Machine-learning estimates, not calculations

compound & theory & remark & work of separation per unit area [J m⁻²] \\
\hline
pyrite-type CuS$_{2}$(100)/tetragonal SrNb$_{4}$O$_{6}$(001) & ML-r2SCAN+rVV10 & - & 1.6 \\
tetragonal BaSe$_{3}$(100)/cubic GaSb(111)A & ML-r2SCAN+rVV10 & - & 1.3 \\
Pm-3m YPt3(111) on Pm-3m ScAl3(111) & ML-r2SCAN+rVV10 & - & 3.9 \\
β-Mo$_{2}$N(001)/hexagonal Hf(10$\bar{1}$1) & ML-r2SCAN+rVV10 & - & 4.5 \\
tetragonal Hf$_{3}$Te$_{2}$(001)/δ-ZnCl$_{2}$(100) & ML-r2SCAN+rVV10 & this method failed a lab check: work of separation & 0.3 \\
P4/mbm Ta3B2(110) on C2/m Hf2Te(001) & ML-r2SCAN+rVV10 & - & 2.6 \\
TaN(10$\bar{1}$0) [P$\bar{6}$m2]/orthorhombic Te$_{2}$SO$_{7}$(010) & ML-r2SCAN+rVV10 & this method failed a lab check: work of separation & 0.6 \\
Fm-3m LuS(100) on R-3m Ba2NF(10-14) & ML-r2SCAN+rVV10 & this method failed a lab check: work of separation & 0.8 \\
cubic ZnSe$_{2}$(100)/cubic PbTe(100) & ML-r2SCAN+rVV10 & - & 0.6 \\
F-43m CdTe(100) on Pm-3m BaSnO3(100) & ML-r2SCAN+rVV10 & - & 0.9 \\
bcc Cr(100)/wurtz-stannite Cu$_{2}$ZnSiS$_{4}$(010) & ML-r2SCAN+rVV10 & this method failed a lab check: work of separation & 1.4 \\
trigonal Ag$_{2}$F(01$\bar{1}$1)/tetragonal ZnF$_{2}$(100) & ML-r2SCAN+rVV10 & this method failed a lab check: work of separation & 0.6 \\
rock-salt InTe(100)/rhombohedral Sb$_{2}$Te$_{2}$Se(0001) & ML-r2SCAN+rVV10 & this method failed a lab check: work of separation & 0.3 \\
fcc Co(110)/tetragonal Ta$_{2}$Se(001) & ML-r2SCAN+rVV10 & - & 1.3 \\
orthorhombic AlGaN$_{2}$(010) [wurtzite (10-10)]/orthorhombic BaCO$_{3}$(001) & ML-r2SCAN+rVV10 & - & 1 \\
hexagonal La(0001)/tetragonal InGaP$_{2}$(112) [zincblende (110)] & ML-r2SCAN+rVV10 & this method failed a lab check: work of separation & 2.3 \\